These calculated values have been blurred a little, so none is exact

With approximate HSE06 hybrid DFT, we obtain for molybdenum on the indium site paired with carbon on the oxygen site in bixbyite indium sesquioxide (remark: the host may rearrange around C_O–Mo_In(+8); C_O–Mo_In(+8) may not be converged; C_O–Mo_In(+6) has rearranged away from the named sites; C_O–Mo_In(+6) may not be converged; the host may rearrange around C_O–Mo_In(+6); a level of C_O–Mo_In may be missing) a transition level below conduction band (+8/+6) of 1.39 eV.

With approximate HSE06 hybrid DFT, we obtain for silicon on the gallium site paired with silicon on the gallium site in zinc-blende gallium(III) phosphide in F-43m a transition level below conduction band (+1/0) of 0.15 eV.

Calculations on indium on the hafnium site paired with fluorine on the oxygen site in baddeleyite-type hafnium dioxide with approximate HSE06 hybrid DFT yield a binding energy (positive if they attract) (F_O(-1) + In_Hf(-1) → F_O–In_Hf(-2)) of 1 eV.

Calculations on tin at a substitutional site paired with nitrogen at a substitutional site in c-elemental silicon with approximate HSE06 hybrid DFT yield a binding energy (positive if they attract) (Fermi level at the conduction band's bottom) of 0.37 eV.

With approximate HSE06 hybrid DFT, we obtain for La on Zr's site next to interstitial H in monoclinic ZrO2 in P21/c a binding energy (positive if they attract) (La_Zr(-1) + H_i(-1) → La_Zr–H_i(-2)) of 0.02 eV.

With approximate HSE06 hybrid DFT, we obtain for S on O's site next to a vacancy of O in α-quartz SiO2 in P3221 (remark: S_O–v_O(-2) has rearranged away from the named sites; the host may rearrange around S_O–v_O(-2)) a transition level above valence band (-1/-2) of 7.65 eV.

Calculations on Al on Ti's site next to N on O's site in anatase TiO2 in I41/amd with approximate HSE06 hybrid DFT (remark: Al_Ti–N_O(+6) may not be converged) yield a transition level above valence band (+6/+4) of 1.7 eV.

With approximate HSE06 hybrid DFT, we obtain for Y on Hf's site next to a vacancy of O in HfZrO4 in Pc (an ordered alloy) a binding energy (positive if they attract) (Y_Hf(-1) + v_O(+2) → Y_Hf–v_O(+1)) of 0.83 eV.

With approximate r2SCAN meta-GGA, we obtain for nitrogen interstitial migration in SiC (carborundum) in P63mc (4H, net charge 0, unpaired electrons: 1) a migration barrier (within the (0 0 1) plane) of 2.31 eV.

Calculations on N on O's site next to a vacancy of O in hexagonal La2O3 in P-3m1 with approximate HSE06 hybrid DFT (remark: a level of N_O–v_O may be missing) yield a binding energy (positive if they attract) (N_O(-1) + v_O(+1) → N_O–v_O(0)) of 0.09 eV.

Calculations on a gallium vacancy paired with tin on the indium site in InGaZnO4 (indium gallium zinc oxide) in P2/m (alloy with ordered site occupancy) with approximate HSE06 hybrid DFT (remark: Sn_In–v_Ga(+2) can rearrange into a lower defect; the host may rearrange around Sn_In–v_Ga(+2); the host may rearrange around v_Ga(0); v_Ga can rearrange into a lower defect) yield a binding energy (positive if they attract) (Sn_In(+1) + v_Ga(0) + h⁺ → Sn_In–v_Ga(+2)) of 0.35 eV.

With approximate HSE06 hybrid DFT, we obtain for an aluminum vacancy paired with gallium on the aluminum site in 2H-aluminium nitride (remark: Ga_Al–v_Al can rearrange into a lower defect; v_Al can rearrange into a lower defect) a binding energy (positive if they attract) (Ga_Al(0) + v_Al(-1) → Ga_Al–v_Al(-1)) of -0.13 eV.